Surrogate-model predictions

ML-predicted r2SCAN+rVV10 predicts that MgGa2O4(001) covered by Hf(0001) (remark: this method failed a lab check: a work of adhesion's change between two substrates) has a work of interfacial separation per unit area of 2.28 J/m^2. ML-predicted r2SCAN+rVV10 gives body-centered cubic Ag3PO4(110) grown on chalcopyrite CuAlTe2(110) an interface separation energy of 1.17 J/m^2.